| formula | space group | method | remark | predicted band gap [eV] |
|---|---|---|---|---|
| Bi3ScZr4Hf4Te9 | Pm | ML-HSEsol | - | 0.00 |
| Ge18H14Ni | P21 | ML-HSE | - | 1.22 |
| KCaWReO8 | P2/c | ML-HSE | - | 4.58 |
| CdAg2GeSe2S2 | Fmm2 | ML-HSE | - | 1.15 |
| Cd2Rb2AsI3 | P-4m2 | ML-HSE | - | 1.89 |
| PtV2Ti | P42/mmc | ML-HSE | - | 0.00 |
| Ag8SeS2 | C2/m | ML-HSE | - | 0.00 |
| Hf3CrSe8 | R-3m | ML-HSE | - | 0.00 |
| WSrAs | I41md | ML-HSE | - | 0.00 |
| NdRbS2 | R-3m | ML-HSE | 4f levels left out | 3.14 |
| W3Gd2O12 | Pba2 | ML-GW (G0W0 from HSE06) | - | 7.39 |
| AgNCoO4 | P2/c | ML-HSE | - | 3.28 |
| HfSnB2O6 | P-1 | ML-HSE | - | 4.51 |
| Si3PCl | P21/m | ML-HSE | - | 1.43 |
| Nb3TeBr7 | P3m1 | ML-HSE | - | 1.45 |
| BiSb(PO4)2 | Pm | ML-HSE | - | 4.98 |